{"formula": "trigonal Mg2Rh3Sb(0001)", "sg": "P-3m1", "xc": "ML-r²SCAN", "work function [eV]": 4.03}
{"formula": "hexagonal Lu6MoSb2(10-10)", "sg": "P-62m", "xc": "ML-r²SCAN", "work function [eV]": 3.19}
{"formula": "orthorhombic PdAu5(001)", "sg": "Cmmm", "xc": "ML-r²SCAN", "work function [eV]": 5.18}
{"formula": "tetragonal Ti4WMn5(113)", "sg": "P4/mmm", "xc": "ML-r²SCAN", "work function [eV]": 3.88}